All results below come from a machine-learned surrogate that estimates what the named method would give; none is a calculation or measurement. Some random noise has been added.

ML-r²SCAN puts the solute segregation energy (energy with the dopant at its preferred interface site less that with it in the semiconductor) for Mg substituting for Si at the interface between NbPt2 and Si(111) (remark: an idealized interface) at -2.5 eV.
For reference, the ML-r²SCAN dopant segregation energy (best interface site relative to the semiconductor interior, negative if the interface is preferred) for interstitial Au at the plane of contact between NiSi and Ge(110) (remark: an idealized interface) is -3.0 eV.
The ML-r²SCAN functional places the dopant segregation energy for an extra Zr atom between lattice sites at the interface of Si(100) with an overlayer of a-Ta0.7Ga0.3O2.2 (remark: an idealized interface; a learned potential made the glass) at -2.14 eV.
The ML-r²SCAN number for the segregation energy of an extra F atom between lattice sites placed at the Al-on-Si(110) interface (remark: an idealized interface) is -2.13 eV.
ML-r²SCAN puts the energy of segregation (dopant at the optimal interface site minus dopant in the semiconductor) for substitutional P on the Ge site at the Mo/Ge(110) interface (remark: an idealized interface) at -1.8 eV.
[ML-r²SCAN] The dopant segregation energy (positive if the dopant prefers the semiconductor interior to every interface site) for an interface between a-SrO and SiGe(100) containing an interstitial Zn atom (remark: an idealized interface; a learned potential made the glass) is about -1.4 eV.
The segregation energy (negative when the best interface site is more stable than a site inside the semiconductor) that ML-r²SCAN assigns to a single C interstitial sitting between the Yb3Ge5 (AlB2 type with ordered vacancies) film and the Si(111) surface (remark: an idealized interface) is about -1.39 eV.
Result for Ca5Si3 on Ge(111) with a single vanadium interstitial at the interface (remark: an idealized interface), ML-r²SCAN level, segregation energy per dopant atom: -1.2 eV.
For a system consisting of the W_i defect at the buried interface of NiSi2-covered Ge(111) (remark: an idealized interface), the ML-r²SCAN segregation energy per dopant atom is -4.19 eV.
